Machine-learning estimates, not calculations

cubic gallium monophosphide, defect pair of interstitial Be and interstitial H (Be<sub>i</sub>–H<sub>i</sub>) by surrogate hybrid DFT (HSE06) -> binding energy (positive if they attract) (Be_i(+2) + H_i(+1) → Be_i–H_i(+3)) -0.67 eV
fluorite calcium difluoride, defect pair of interstitial H and interstitial vanadium by ML-estimated hybrid DFT (HSE06) -> binding energy (positive if they attract) (H_i(+1) + vanadium_i(+2) → H_i–vanadium_i(+3)) -0.85 eV
rutile TiO2 (P42/mnm), vacancy of O next to interstitial Cl by ML-estimated hybrid DFT (HSE06) (remark: shallow levels aren't counted) -> transition level above valence band (+3/+2) 1.98 eV
germanium (#227), Bi<sub>i</sub> migration, diamond-cubic, +1 charge state by surrogate hybrid DFT (HSE06) -> migration barrier 1.25 eV
gallium(III) antimonide (#216), Sn<sub>i</sub> migration, zinc-blende, +2 charge state by surrogate DFT (r2SCAN) -> migration barrier 1.21 eV
Al2O3 (R-3c), Nb migration by the interstitial mechanism, corundum, charge +3 by ML-predicted DFT (r2SCAN) -> migration barrier 3.47 eV
zinc telluride (#216), Pd<sub>i</sub> migration, zinc-blende, +1 charge state by estimated hybrid DFT (HSE06) -> migration barrier 0.31 eV
AlN (P63mc), Si migration by the interstitial mechanism, wurtzite, charge -2 by ML-DFT (r2SCAN) -> migration barrier 1.45 eV
wurtzite GaN (P63mc), P on N's site next to Re on Ga's site by ML-hybrid DFT (HSE06) (remark: shallow levels aren't counted) -> transition level below conduction band (0/-1) 0.21 eV
β-trisilicon tetranitride (#176), defect pair of an As substitutional on Si and a Na substitutional on Si (AsSi–NaSi) by ML-predicted hybrid DFT (HSE06) (remark: shallow levels aren't counted) -> transition level above valence band (0/-1) 1.65 eV
2H-tungsten(IV) selenide, defect pair of a Be substitutional on W and an O substitutional on Se (BeW–OSe) by ML-hybrid DFT (HSE06) (remark: shallow levels aren't counted) -> transition level above valence band (-3/-4) 1.44 eV
diamond cubic elemental silicon, defect pair of substitutional Ag and substitutional O (AgSi–OSi) by ML-predicted hybrid DFT (HSE06) -> binding energy (positive if they attract) (Ag_Si(-1) + O_Si(0) → Ag_Si–O_Si(-1)) 2.46 eV
monoclinic hafnium(IV) oxide (#14), defect pair of an Ag substitutional on Hf and an In substitutional on Hf (AgHf–InHf) by ML-estimated hybrid DFT (HSE06) (remark: shallow levels aren't counted) -> transition level above valence band (-2/-3) 2.11 eV
2H-moly disulfide (#194), defect pair of interstitial Fe and interstitial K (Fe<sub>i</sub>–K<sub>i</sub>) by ML-estimated hybrid DFT (HSE06) -> binding energy (positive if they attract) (Fermi level at the valence band's top) -0.61 eV
zinc-blende Si<sub>0.5</sub>Ge<sub>0.5</sub>, defect pair of an O substitutional on Ge and interstitial Na (O<sub>Ge</sub>–Na<sub>i</sub>), ordered alloy phase by surrogate hybrid DFT (HSE06) -> binding energy (positive if they attract) (Fermi level at mid-gap) 0.87 eV
cubic BAs (F-43m), Na on B's site next to a vacancy of As by ML-estimated hybrid DFT (HSE06) (remark: shallow levels aren't counted) -> transition level below conduction band (+1/0) 1.51 eV